Throughout this document, values are a machine-learned model's estimates of what the named functional would produce, not calculations or measurements. Some random noise has been added.

The ML-predicted r2SCAN segregation energy per atom (most stable interface position minus a position inside the semiconductor) for Ga on a host lattice site at an interface site in the V3Ge/Ge(110) stack (remark: an idealized interface) is -0.32 eV.
Entry for one Fe atom in an interstitial position in the interfacial region of Mg (hcp)/Si(110) (remark: an idealized interface): ML-predicted r2SCAN best-site segregation energy (interface minus semiconductor interior) = about -1.4 eV.
For Zn substituting for Si located at the Si(111)/Pt boundary (remark: an idealized interface), the ML-predicted r2SCAN segregation energy (final minus initial energy as the dopant leaves the semiconductor interior for the best interface site) is -1.69 eV.
For the NbAu2/Si(001) interface with Te at a site normally held by Si (remark: an idealized interface), we find the ML-predicted r2SCAN best-site segregation energy (interface minus semiconductor interior) to be -1.34 eV.
Applied to an extra vanadium atom between lattice sites at the Si(110) face beneath a layer of NiGe (remark: an idealized interface), ML-predicted r2SCAN gives the segregation energy (minimum dopant energy over interface sites minus its energy within the semiconductor) as -2.25 eV.
Method: ML-predicted r2SCAN; property: solute segregation energy (energy with the dopant at its preferred interface site less that with it in the semiconductor); structure: substitutional Al at the interface between Sr5Ge3 and Si(110) (remark: an idealized interface); value: about -1.3 eV.
ML-predicted r2SCAN segregation energy per atom (most stable interface position minus a position inside the semiconductor) for S occupying one Si site at the Si(110) face beneath a layer of Cr3Si (remark: an idealized interface): -2.47 eV.
The best-site segregation energy obtained with ML-predicted r2SCAN for amorphous Y0.6B0.4O1.5 on Si(001) with Te on a host lattice site at the interface (remark: an idealized interface; a learned potential made the glass) is -1.24 eV.
We report the ML-predicted r2SCAN interface segregation energy (referenced to the dopant inside the semiconductor, negative if the best interface site attracts it) for an extra Cl atom between lattice sites at the buried interface of NiSi2-covered Ge(110) (remark: an idealized interface) as -1.6 eV.
The solute segregation energy (energy with the dopant at its preferred interface site less that with it in the semiconductor) that ML-predicted r2SCAN assigns to a substitutional S atom at the interface that Ge(001) forms with ZrGa2 (relaxed from COD 1522709) (remark: an idealized interface) is -2.94 eV.
Q: What is the ML-predicted r2SCAN interfacial segregation energy for substitutional In on the Si site at the Si(001) face beneath a layer of CaGe (CrB type) (remark: an idealized interface)? A: -1.3 eV.
Within the ML-predicted r2SCAN approximation, the segregation energy (energy change on moving the dopant from inside the semiconductor to its most stable interface site) for a single Cl interstitial where TaSi2 meets Ge(110) (remark: an idealized interface) takes the value -2.70 eV.
